Machine-learning estimates, not calculations

When a complex of Cu at a Hf site and N in place of one O atom in polar orthorhombic HfO2 is calculated with ML-HSE06 (remark: shallow levels aren't counted), the transition level below conduction band (-2/-3) is 3.2 eV.
When interstitial Cl in the +3 charge state in 3C-SiC is calculated with estimated r2SCAN, the long-range migration barrier is 2.55 eV.